ML estimates (not simulated directly).

Formula; Method; Remark; Result
In0.9375Ga0.0625As0.9375P0.0625/Hg0.125Zn0.1875Mg0.6875Se, coherently strained to (001)-oriented InP; ML-HSE06 + SOC; this method failed a lab check; valence band step from Hg0.125Zn0.1875Mg0.6875Se to In0.9375Ga0.0625As0.9375P0.0625 1.3 eV
Ga0.5Al0.5As/Al0.75Ga0.25As0.3125Sb0.6875, coherently strained to (001)-oriented GaAs; ML-HSE06 + SOC; this method failed a lab check; valence band step from Al0.75Ga0.25As0.3125Sb0.6875 to Al0.5Ga0.5As -0.9 eV
Mg0.1875Zn0.8125Se/Mg0.125Zn0.875S, coherently strained to (110)-oriented InP; ML-HSE06 + SOC; this method failed a lab check; valence band step from Zn0.875Mg0.125S to Zn0.8125Mg0.1875Se 0.2 eV
In0.875Ga0.125As0.4375P0.5625/MgS0.375Se0.3125Te0.3125 on GaAs(001); ML-HSE06 + SOC; this method failed a lab check; valence band step from MgS0.375Se0.3125Te0.3125 to In0.875Ga0.125As0.4375P0.5625 0.8 eV
GaSb0.8125As0.1875/AlSb0.9375As0.0625, coherently strained to (001)-oriented GaSb; ML-HSE06 + SOC; this method failed a lab check; valence band step from AlAs0.0625Sb0.9375 to GaAs0.1875Sb0.8125 0.5 eV
Ga0.1875In0.8125As/Hg0.125Zn0.6875Mg0.1875Se, coherently strained to (001)-oriented CdS0.125Se0.875; ML-HSE06 + SOC; this method failed a lab check; valence band step from Hg0.125Zn0.6875Mg0.1875Se to In0.8125Ga0.1875As 0.7 eV
In0.75Ga0.25As/Hg0.0625Cd0.9375Se on GaSb(001); ML-HSE06 + SOC; this method failed a lab check; valence band step from Hg0.0625Cd0.9375Se to In0.75Ga0.25As 0.8 eV
MgSe/In0.75Al0.1875Ga0.0625P on In0.25Ga0.75As(110); ML-HSE06 + SOC; this method failed a lab check; valence band step from In0.75Al0.1875Ga0.0625P to MgSe -1.3 eV
Ga0.625In0.375As/In0.3125Al0.6875As0.875P0.125, coherently strained to (001)-oriented InP; ML-HSE06 + SOC; this method failed a lab check; valence band step from In0.3125Al0.6875As0.875P0.125 to In0.375Ga0.625As 0.4 eV
Ge0.5Si0.5/Ge0.3125Si0.6875, coherently strained to (001)-oriented Si; ML-HSE06 + SOC; this method failed a lab check; valence band step from Si0.6875Ge0.3125 to Si0.5Ge0.5 0.2 eV
In0.3125Al0.6875As0.1875P0.8125/GaP0.4375As0.5625, coherently strained to (001)-oriented GaAs; ML-HSE06 + SOC; this method failed a lab check; valence band step from GaAs0.5625P0.4375 to In0.3125Al0.6875As0.1875P0.8125 -0.6 eV
Ga0.5625In0.4375As/Al0.125Ga0.875As0.8125Sb0.1875, coherently strained to (001)-oriented In0.375Al0.625As; ML-HSE06 + SOC; this method failed a lab check; valence band step from Al0.125Ga0.875As0.8125Sb0.1875 to In0.4375Ga0.5625As -0.2 eV
Al0.375Ga0.625As0.6875P0.3125/AlP on GaP(110); ML-HSE06 + SOC; this method failed a lab check; valence band step from AlP to Al0.375Ga0.625As0.6875P0.3125 1.0 eV
GaSb0.8125As0.1875/AlSb0.75As0.25, coherently strained to (001)-oriented InP; ML-HSE06 + SOC; this method failed a lab check; valence band step from AlAs0.25Sb0.75 to GaAs0.1875Sb0.8125 0.5 eV
CdSe/Al0.6875Ga0.3125Sb on InP(001); ML-HSE06 + SOC; this method failed a lab check; valence band step from Al0.6875Ga0.3125Sb to CdSe -1.4 eV
GaAs0.5625P0.1875Sb0.25/Ga0.375In0.625P, coherently strained to (001)-oriented GaAs; ML-HSE06 + SOC; this method failed a lab check; valence band step from In0.625Ga0.375P to GaAs0.5625P0.1875Sb0.25 0.7 eV